Predictions of a model fitted to DFT for possibly hypothetical materials (not calculations)

We ran ML-r2SCAN+rVV10 on 1L indium monoselenide supported on titanium(10$\bar{1}$1) and found that its unrelaxed work of separation W$_{sep}$ is 5.2 J/m^2.

When a dilute Ir solute in cubic Mo [Im$\bar{3}$m] is calculated with ML-r2SCAN, the ΔH$_{sol}$ (elemental solute reference) is 0.3 eV.